Machine-learning estimates, not calculations

{"formula": "HfZrO4", "sg": "Pc", "case": "Ag on Zr's site next to Al on Zr's site, an ordered alloy", "xc": "surrogate HSE06", "binding energy ((Ag_Zr-Al_Zr)[0] formed from Ag_Zr[0] + Al_Zr[0], positive = bound) [eV]": 1.3}
{"formula": "beta-Si3N4", "sg": "P63/m", "case": "As on N's site next to interstitial Cr", "xc": "surrogate HSE06", "binding energy ((As_N-Cr_i)[2−] formed from As_N[0] + Cr_i[2−], positive = bound) [eV]": 1.02}
{"formula": "ZnSe", "case": "pair made of a zinc monovacancy and sulfur replacing selenium", "xc": "ML-estimated HSE06", "binding energy (Fermi energy at mid-gap, positive = bound) [eV]": 0.13}
{"formula": "4H-SiC", "case": "pair made of a silicon monovacancy and molybdenum replacing carbon", "xc": "surrogate HSE06", "binding energy ((Mo_C-V_Si)[+] formed from Mo_C[2+] + V_Si[−], positive = bound) [eV]": 5.11}
{"formula": "2H-WSe2", "sg": "P63/mmc", "case": "Si on W's site next to interstitial C", "xc": "surrogate HSE06", "remark": "shallow levels aren't counted", "(0/+) thermodynamic transition level above the valence band edge [eV]": 0.02}
{"formula": "α-quartz SiO2", "case": "pair made of nitrogen replacing oxygen and beryllium replacing silicon", "xc": "ML-HSE06", "binding energy ((Be_Si-N_O)[0] formed from Be_Si[0] + N_O[0], positive = bound) [eV]": 2.83}
{"formula": "rutile GeO2", "case": "vanadium hopping between interstitial positions, q=+5", "xc": "ML-HSE06", "migration barrier [eV]": 0.84}
{"formula": "ordered zinc-blende GaInAs2", "case": "niobium hopping between interstitial positions, q=+2", "xc": "surrogate HSE06", "migration barrier [eV]": 1.34}
{"formula": "molybdenite (MoS2)", "sg": "P6_3/mmc", "case": "pair made of magnesium replacing molybdenum and hafnium replacing molybdenum", "xc": "ML-HSE06", "remark": "shallow levels aren't counted", "(2−/−) thermodynamic transition level above the valence band edge [eV]": 0.7}
{"formula": "wurtzite BeO", "sg": "P6_3mc", "case": "pair made of lithium replacing beryllium and hafnium replacing beryllium", "xc": "estimated HSE06", "remark": "shallow levels aren't counted", "(3−/−) thermodynamic transition level above the valence band edge [eV]": 9.27}
{"formula": "beta-Ga2O3", "sg": "C2/m", "case": "pair made of tin replacing gallium and sodium replacing gallium", "xc": "estimated HSE06", "binding energy (Fermi level at the host's own trapped hole's level, positive = bound) [eV]": -0.04}
{"formula": "HfO2", "sg": "Pca2_1", "case": "pair made of an oxygen monovacancy and manganese replacing hafnium", "xc": "ML-HSE06", "remark": "shallow levels aren't counted", "(5−/3−) thermodynamic transition level above the valence band edge [eV]": 5.72}
{"formula": "InP", "case": "pair made of a potassium interstitial defect and oxygen replacing phosphorus", "xc": "ML-HSE06", "binding energy ((O_P-K_i)[0] formed from O_P[0] + K_i[+] + e⁻, positive = bound) [eV]": 0.57}
{"formula": "zinc-blende GaAs", "sg": "F-43m", "case": "In on Ga's site next to Zr on Ga's site", "xc": "ML-estimated HSE06", "binding energy ((In_Ga-Zr_Ga)[+] formed from In_Ga[0] + Zr_Ga[+], positive = bound) [eV]": 0}
{"formula": "baddeleyite (ZrO2)", "case": "pair made of a chlorine interstitial defect and yttrium replacing zirconium", "xc": "ML-HSE06", "binding energy ((Y_Zr-Cl_i)[0] formed from Y_Zr[−] + Cl_i[+], positive = bound) [eV]": 0.58}
{"formula": "GaN", "case": "pair made of a nitrogen interstitial and cadmium replacing gallium", "xc": "ML-estimated HSE06", "binding energy ((Cd_Ga-N_i)[2+] formed from Cd_Ga[0] + N_i[2+], positive = bound) [eV]": 1.79}